Estimated by a model fitted to DFT

At the estimated r2SCAN+rVV10 level, AgMg(110) bonded to CoSi₂(110) (remark: this method has passed no lab check, and failed one on pairs that react) shows a work of separation of 2.27 J m⁻².